All values below are estimates from a machine-learned model of what the named method would give, not calculations or measurements. Some random noise has been added.

Entry for Tl(0001) on MoSi2(101) (molybdenum disilicide structure) with 5.3 atoms/nm² of O between them (remark: not checked against measurements): ML-r2SCAN relaxed work of adhesion = 0.92 J/m².
Going by ML-r2SCAN, the segregation energy (best interface site versus semiconductor bulk, negative values favour pile-up) for the Al_i defect at the junction of PdGa5 (relaxed from COD 1522867) and Si(001) (remark: an idealized interface) should be about -2.51 eV.
Checked the ML-HSE06 defect-defect binding energy for S at a site normally held by N directly beside the Zn_Si substitutional defect in β-Si3N4 (remark: all defects neutral) and got about 5.6 eV.
For a system consisting of a dopant-vacancy complex of composition C3V in Si with the Mo interstitial attached, the ML-HSE06 capture energy (drop in energy on adding one neutral interstitial to the neutral cluster) is 3.5 eV.
The ML-r2SCAN result for the work of separation (relaxed separated slabs minus the joined interface, per unit area, with the impurity on its preferred side) of Al(111) on B-ended aluminium diboride-type ZrB2(0001) with O at 4.9 atoms per nm² where the two meet (remark: not checked against measurements) is 1.8 J/m2.
For interstitial Fe paired with a single Fe interstitial at nearest-neighbour distance in SiGe, ordered as zinc blende (the real alloy is random), ML-HSE06 gives the neutral binding energy (referenced to the two isolated neutral defects, positive if pairing is favoured) as 1.1 eV.
The ML-r2SCAN number for the minimum segregation energy (interface minus semiconductor interior, at the most favourable site) of Se on a host lattice site at the plane of contact between Hf2Au (relaxed from COD 1510176) and Si(110) (remark: an idealized interface) is -2.5 eV.
With exchange and correlation described by ML-r2SCAN, the dopant segregation energy for a substitutional S atom at the interface of Si(001) with an overlayer of Cu3Se2 (relaxed from COD 9009856) (remark: an idealized interface) is about -1.94 eV.
ML-HSE06 complex binding energy (sum of the two neutral formation energies minus that of the neutral pair) for Ge with the Na_i defect sitting right next to the Zr_i defect: about 0.66 eV.
ML-HSE06 binding energy (cost of moving the two defects far apart, all species neutral) for an interstitial S atom as a nearest neighbour of the As_O substitutional defect in SnO: 0.3 eV.
For the W(110)/V-ended A15-type V3Si(001) interface with H at an areal density of 13.8 nm^-2 (remark: this method has passed no lab check, and failed one on pairs that react), ML-r2SCAN+rVV10 gives the work of adhesion (energy per area to part the interface into relaxed surfaces, leaving the impurity where the energy is lower) as 3.3 J/m2.
